# Surrogate-model predictions for possibly hypothetical materials

Pb substituting for Bi in monoclinic Bi14O20(SO4) [#8] was studied in an ML model of the study of a defect (r2SCAN, against HSE06's band edges) (remark: further charges may be stable), where its defect's formation energy in mid-gap, under the growth that favours it equals 0.08 eV.
Within ML-r2SCAN with HSE06 band edges, a Sb vacancy defect in monoclinic GaSbO4 [#12] (under the most favorable growth conditions for the defect) (remark: further charges may be stable) is found to have a formation energy with Fermi level in mid gap of 8.20 eV.
Within ML-r2SCAN+rVV10 with HSE06 band edges, an In vacancy defect in orthorhombic InTlAlSb3 [#44] (under the most favorable growth conditions for the defect) (remark: further charges may be stable) is found to have a formation energy with Fermi level in mid gap of 1.72 eV.
A Zr vacancy defect in rhombohedral Sr6BaZr(BO3)6 [#148] (under the most favorable growth conditions for the defect) was studied in ML-r2SCAN with HSE06 band edges (remark: further charges may be stable), where its formation energy with Fermi level in mid gap equals 0.70 eV.
Within ML-r2SCAN with HSE06 band edges, a Hg vacancy defect in orthorhombic HgBeSe2 [#33] (under the most favorable growth conditions for the defect) (remark: further charges may be stable) is found to have a formation energy with Fermi level in mid gap of 0.88 eV.
Within ML-r2SCAN with HSE06 band edges, F substituting for O in rhombohedral CaGa2ZrO6 [#146] (under the most favorable growth conditions for the defect) (remark: further charges may be stable) is found to have a formation energy with Fermi level in mid gap of -0.36 eV.
The O self-interstitial in monoclinic RaTi5O11 [#14] (under the most favorable growth conditions for the defect) was studied in ML-r2SCAN with HSE06 band edges (remark: further charges may be stable), where its formation energy with Fermi level in mid gap equals 2.25 eV.
Within ML-r2SCAN with HSE06 band edges, H at an interstitial site in cubic Si3C5 [#215] (under the most favorable growth conditions for the defect) (remark: further charges may be stable) is found to have a formation energy with Fermi level in mid gap of 2.38 eV.
Within ML-r2SCAN with HSE06 band edges, P substituting for B in rhombohedral Ca3(BO3)2 [#167] (under the most favorable growth conditions for the defect) (remark: further charges may be stable) is found to have a formation energy with Fermi level in mid gap of 1.94 eV.
Within ML-r2SCAN+rVV10 with HSE06 band edges, Cl substituting for Te in orthorhombic HgCd2Te2Se [#36] (under the most favorable growth conditions for the defect) (remark: further charges may be stable) is found to have a formation energy with Fermi level in mid gap of 0.39 eV.
Within ML-r2SCAN with HSE06 band edges, Pm substituting for Fe in monoclinic LiFeCO3 [#14] (under the most favorable growth conditions for the defect) (remark: further charges may be stable) is found to have a formation energy with Fermi level in mid gap of 3.64 eV.
K substituting for Ba in trigonal BaMg5As4 [#164] (under the most favorable growth conditions for the defect) was studied in ML-r2SCAN with HSE06 band edges (remark: further charges may be stable), where its formation energy with Fermi level in mid gap equals -0.31 eV.